1. Ba3Sn10S13 (P4/mcc): ML-r2SCAN+rVV10 estimated band gap 0.93 eV
2. 1L arsenene supported on Cu(100): ML-r2SCAN+rVV10 with HSE06 band edges (remark: this method failed a lab check) electron barrier 0.70 eV
3. ZrGe2 (Fddd), (131) surface: ML-r2SCAN+rVV10 surface energy 1.61 J/m2
4. Zn2TaN3 (C2/m), interstitial Ta: ML-DD-RSH-CAM (remark: further charges may be stable) transition level above valence band (+1/0) 2.22 eV
5. Sc3HfP4 (Pm-3m): ML-DFT (r2SCAN) shear modulus 82 GPa
6. Ir(001) on top of SrVO3(110) (cubic perovskite type): ML-r2SCAN+rVV10 (remark: this method failed a lab check) work of separation 1.80 J/m²
7. GaN channel with an a-Er0.5Si0.5O0.39N0.91 dielectric: ML-r2SCAN with hybrid band edges (remark: a learned potential made the glass; this method failed a lab check; 4f levels left out) electron barrier 1.43 eV
8. Fe–Al metallic glass (87 at.% Fe and 13 at.% Al): ML-DFT (r2SCAN) (remark: a learned potential made the glass) density 7.05 g/cm³